Surrogate-model predictions for real and hypothetical materials (not first-principles results)

With ML-r2SCAN+U, we obtain for K4AlCr3O8 (space group P21/c) a heat of formation of -2.31 eV atom⁻¹.
With ML-r2SCAN+rVV10 with HSE06 band edges, we obtain for I4₁/amd YSi₂(103) on P6₃/mmc MoTe₂(0001) (remark: this method failed a lab check) an n-SBH of 0.31 eV.
With ML-r2SCAN+rVV10, we obtain for C₁₅H₁₀AlBrF₂N₂ (space group P-1, No. 2) an average electron effective mass of 5.4 mₑ.
With ML-DFT-r2SCAN, we obtain for Cs₂K₂As₂O₅ (space group C2/c, No. 15) a heat of formation of -1.71 eV atom⁻¹.